Machine-learning estimates, not calculations

formula; functional; work of separation per unit area [J/m²]
tetragonal KrF2(101)/tetragonal LiOH(001) stack; surrogate r²SCAN+rVV10; 0.2
P6/mmm HfB2(0001) on Im-3m Mo(110); surrogate r²SCAN+rVV10; 5.5
Fm-3m Pb(100) on Imm2 Cu2GeTe3(010); surrogate r²SCAN+rVV10; 0.5
rhombohedral NaYS2(0001)/orthorhombic Ag3PSe4(010) stack; surrogate r²SCAN+rVV10; 0.5